# Approximate values from a learned model for materials that may not exist

ML-r2SCAN+rVV10 predicts that Pb10Ca5SrSe16 (Pmmn) has an E_f of -1.29 eV/atom.